Estimates, from a fitted model

Right, the ML-estimated electrical resistivity of Ga₃CaBa₂ is 177 μΩ cm.
Right, the ML-estimated Debye temperature of As₀.₉₉Bi₀.₀₁ is 260 kelvin.
Right, the ML-estimated band gap of Dy₄Si₂.₉₅Ge₀.₀₅S₁₂ is 2.53 electron volts.
Right, the ML-estimated band gap of Co₂La₂Se₂S₃ (I4/mmm) is 1.37 electron volts.
Right, the ML-estimated band gap of W₂Mo₃Yb₃Br₃O₁₈ is 3.25 electron volts.
Right, the ML-estimated Debye temperature of Au₃Zr (Pm3̄m) is 230 kelvin.
Right, the ML-estimated ΔH_f of GaSmSbP is -0.77 eV per atom.
Right, the ML-estimated bulk modulus of B3O is 512 GPa.
Right, the ML-estimated thermal conductivity of Na₀.₄K₀.₆I (space group Fm3̄m) is 0.0035 W/(cm K).
Right, the ML-estimated static relative permittivity of ErBaO3 is 35.8.
Right, the ML-estimated mean atomic volume of Cs₃YCl₃P is 35.4 Å³.
Right, the ML-estimated static relative permittivity of Rb₂.₉₁K₀.₀₉InP₂O₈ is 10.2.